ML estimates for materials that may not exist (not calculations)

Within ML-DFT (r2SCAN), La and Ba on each other's sites in BaLa2O4 (space group Cmcm) (charge: 0) is found to have an E_f (close antisite pair) of 0.2 eV. The (Ba_Sm + Sm_Ba) defect complex in Ba2SmTi3O9 (space group Cmmm) (charge: 0) was studied in ML-r2SCAN+U, where its E_f (close antisite pair) equals 0.3 eV. The (Mn_Ge + Ge_Mn) defect complex in B20 manganese monogermanide (charge: 0) was studied in ML-DFT (r2SCAN), where its E_f (close antisite pair) equals 1.8 eV. Ga and Se on each other's sites in Ga2SeO6 (space group P321) (charge: 0) was studied in ML-DFT (r2SCAN), where its E_f (close antisite pair) equals 1.8 eV. Within ML-DFT (r2SCAN), Ga and Ti on each other's sites in Ti5ZnGa2Mo3Pd (space group R-3m) (charge: 0) is found to have an E_f (close antisite pair) of 0.4 eV. The (As_Rh + Rh_As) defect complex in RhAs2 (rhodium diarsenide) (space group Pa-3) (charge: 0) was studied in ML-DFT (r2SCAN), where its E_f (close antisite pair) equals 3.6 eV. Within ML-r2SCAN+rVV10, the (Cd_Mg + Mg_Cd) defect complex in CdMgSe2 (space group P-4m2) (charge: 0) is found to have an E_f (close antisite pair) of 0.0 eV. The (Ag_Al + Al_Ag) defect complex in AlAg (space group Fmm2) (charge: 0) was studied in ML-DFT (r2SCAN), where its E_f (close antisite pair) equals 0.3 eV. Within ML-r2SCAN+U, the (Sn_O + O_Sn) defect complex in TiSnO4 (space group Pca21) (charge: 0) is found to have an E_f (close antisite pair) of 9.2 eV. Within ML-DFT (r2SCAN), Fe and Ge on each other's sites in Fe2TaGe (space group Fm-3m) (charge: 0) is found to have an E_f (close antisite pair) of 1.5 eV. Within ML-DFT (r2SCAN), the (Al_Rb + Rb_Al) defect complex in RbMg3Al8 (space group P3m1) (charge: 0) is found to have an E_f (close antisite pair) of 1.6 eV. Within ML-DFT (r2SCAN), the (Cu_Sn + Sn_Cu) defect complex in CuSn (space group Cmcm) (charge: 0) is found to have an E_f (close antisite pair) of 1.3 eV. Within ML-DFT (r2SCAN), the (Zn_Sc + Sc_Zn) defect complex in Sc8Al4Zn21In2 (space group Pmm2) (charge: 0) is found to have an E_f (close antisite pair) of 1.2 eV. The (Te_Sn + Sn_Te) defect complex in SnTe2 (tin ditelluride) (space group P-3m1) (charge: 0) was studied in ML-r2SCAN+rVV10, where its E_f (close antisite pair) equals 1.4 eV. The (Cd_Mg + Mg_Cd) defect complex in MgCd3S4 (space group P-43m) (charge: 0) was studied in ML-r2SCAN+rVV10, where its E_f (close antisite pair) equals 0.0 eV. Within ML-DFT (r2SCAN), Y and Ga on each other's sites in YGa3Ag2 (space group R3) (charge: 0) is found to have an E_f (close antisite pair) of 2.0 eV. The (P_Na + Na_P) defect complex in Na5Ru19P12 (space group P-62m) (charge: 0) was studied in ML-DFT (r2SCAN), where its E_f (close antisite pair) equals 2.9 eV. Within ML-DFT (r2SCAN), the (Zn_Fe + Fe_Zn) defect complex in FeZn2O4 (space group I41/a) (charge: 0) is found to have an E_f (close antisite pair) of 0.6 eV. Within ML-r2SCAN+rVV10, the (Sn_Mg + Mg_Sn) defect complex in MgAu2SnS4 (space group P-42m) (charge: 0) is found to have an E_f (close antisite pair) of 0.7 eV. The (Ca_P + P_Ca) defect complex in Ca3P (space group I-4) (charge: 0) was studied in ML-DFT (r2SCAN), where its E_f (close antisite pair) equals 3.3 eV. N and Se on each other's sites in Zn4P6N12Se (space group I-43m) (charge: 0) was studied in ML-DFT (r2SCAN), where its E_f (close antisite pair) equals 5.4 eV. Within ML-DFT (r2SCAN), the (Co_Ca + Ca_Co) defect complex in Co3Ca2S2 (space group R-3m) (charge: 0) is found to have an E_f (close antisite pair) of 3.8 eV. Se and Te on each other's sites in Cd15TeSe12S2 (space group I-4m2) (charge: 0) was studied in ML-r2SCAN+rVV10, where its E_f (close antisite pair) equals -0.1 eV. Within ML-DFT (r2SCAN), the (Cs_Te + Te_Cs) defect complex in Cs3TiCd2Te9Ir3Pt3 (space group C2/m) (charge: 0) is found to have an E_f (close antisite pair) of 2.8 eV.